## SiGe (Ge fraction 0.90625)–SiGe (Ge fraction 0.1875) heterointerface (substrate: Si₀.₂₅Ge₀.₇₅(001))
ML-HSE06+SOC results
remark: this method failed a lab check
valence-band offset (Si₀.₀₉₃₇₅Ge₀.₉₀₆₂₅ minus Si₀.₈₁₂₅Ge₀.₁₈₇₅): 0.5 eV